A fitted model's guesses for possibly hypothetical materials (not simulated directly)

ML-r²SCAN with hybrid band edges run on amorphous Ga2O3 on an InSb substrate (remark: a learned potential made the glass; this method failed a lab check) finished: band offset CBM(insulator) − CBM(semiconductor) = 1.0 eV
ML-r²SCAN with hybrid band edges run on amorphous Tm0.8Dy0.2O1.5 on a GaN substrate (remark: a learned potential made the glass; this method failed a lab check; 4f levels left out) finished: band offset CBM(insulator) − CBM(semiconductor) = 1.3 eV
ML-r²SCAN with hybrid band edges run on amorphous TaYO4 on an In2AsP substrate (remark: a learned potential made the glass; this method failed a lab check) finished: band offset CBM(insulator) − CBM(semiconductor) = 2.7 eV
ML-r²SCAN with hybrid band edges run on amorphous Bi0.6Ga0.4O1.5 on a single-layer MoS2 substrate (remark: a learned potential made the glass; this method failed a lab check) finished: band offset CBM(insulator) − CBM(semiconductor) = 1.2 eV
ML-r²SCAN with hybrid band edges run on amorphous P0.6Y0.4O2.1 on a 4H-SiC substrate (remark: a learned potential made the glass; this method failed a lab check) finished: band offset CBM(insulator) − CBM(semiconductor) = 3.1 eV
ML-r²SCAN with hybrid band edges run on amorphous Ga2Zr2O7 on a 4H-SiC substrate (remark: a learned potential made the glass; this method failed a lab check) finished: band offset CBM(insulator) − CBM(semiconductor) = 0.2 eV
ML-r²SCAN with hybrid band edges run on amorphous Mg0.5Si0.5O0.91N0.39 on an InP substrate (remark: a learned potential made the glass; this method failed a lab check) finished: band offset CBM(insulator) − CBM(semiconductor) = 2.9 eV
ML-r²SCAN with hybrid band edges run on amorphous Hf0.8Mg0.2O1.1N0.47 on a GaAs substrate (remark: a learned potential made the glass; this method failed a lab check) finished: band offset CBM(insulator) − CBM(semiconductor) = 1.5 eV
ML-r²SCAN with hybrid band edges run on amorphous Y0.6B0.4O1.5 on a 4H-SiC substrate (remark: a learned potential made the glass; this method failed a lab check) finished: band offset CBM(insulator) − CBM(semiconductor) = 1.0 eV
ML-r²SCAN with hybrid band edges run on amorphous Tm0.5Zn0.5O0.91N0.23 on an InGaP2 substrate (remark: a learned potential made the glass; this method failed a lab check; 4f levels left out) finished: band offset CBM(insulator) − CBM(semiconductor) = 0.6 eV
ML-r²SCAN with hybrid band edges run on amorphous Ga0.9Al0.1O1.5 on a Si substrate (remark: a learned potential made the glass; this method failed a lab check) finished: band offset CBM(insulator) − CBM(semiconductor) = -0.5 eV
ML-r²SCAN with hybrid band edges run on amorphous PTaO5 on a GaN substrate (remark: a learned potential made the glass; this method failed a lab check) finished: band offset CBM(insulator) − CBM(semiconductor) = 2.1 eV